Formula & Symmetry & System & Method & Remark & Result \\
\hline
Sr$_{3}$(BO$_{3}$)P & P6$_{3}$/mmc, hexagonal & lithium incorporated on the strontium sublattice (Li$_{\mathrm{Sr}}$) & ML-hybrid DFT (HSE06) & further charges may be stable & transition level above valence band (0/-1) 0.50 eV \\
Fe$_{4}$SnP$_{3}$ & Pm, monoclinic & - & ML-DFT (r2SCAN) & - & formation energy -0.24 eV per atom \\
two-layer SnLu$_{2}$S$_{4}$ slab & - & - & ML-r2SCAN+rVV10 & this method failed a lab check & work of separation 0.358 J/m² \\
YPdSb & F-43m, cubic & iron incorporated on the antimony sublattice (Fe$_{\mathrm{Sb}}$) & ML-hybrid DFT (HSE06) & further charges may be stable & transition level above valence band (0/-1) 0.00 eV \\